Approximate values: calculated results with some random noise added.

Entry for the Ga-for-Si substitution at plane 3, site 1 (4-fold coordinated by Si) in a-Ti$_{0.50}$Si$_{0.50}$-on-Si contact sample 11: approximate HSE06 + SOC E$_{seg}$ (bulk → site) = about -1.03 eV.
The E$_{seg}$ (bulk → site) obtained with approximate HSE06 + SOC for the In-for-Ge substitution at plane 1, site 3 (4-fold coordinated by Ge) in a-Ti$_{0.50}$Ge$_{0.50}$-on-Ge contact sample 4 is 0.07 eV.
Applied to Al for Si in the film (site 10, with 5 Pt as neighbours) at a contact of amorphous Pt0.50Si0.50 on Si, sample 3, approximate r2SCAN (VASP, relaxed) gives the E$_{seg}$ (bulk → site) as -1.67 eV.
As for B for Ge in plane 1 (site 3, with 3 Ti, 1 Ge and 2 Si as neighbours) at a contact of amorphous Ti0.62(Si,Ge)0.38 on Si0.5Ge0.5, sample 3, the E$_{seg}$ (bulk → site) with approximate r2SCAN (VASP, relaxed) comes out at 0.1 eV.
System: Ga for Si in the film (site 8, with 6 Ti and 2 Si as neighbours) at a contact of amorphous Ti0.50(Si,Ge)0.50 on Si0.5Ge0.5, sample 4; functional: approximate r2SCAN (VASP, relaxed); E$_{seg}$ (bulk → site): -0.36 eV.
Note on S for Si in the film (site 18, with 7 Ti and 2 Ge as neighbours) at a contact of amorphous Ti0.50(Si,Ge)0.50 on Si0.5Ge0.5, wide sample 4: E$_{seg}$ (bulk → site) with approximate r2SCAN (VASP, relaxed) is about -2.65 eV.
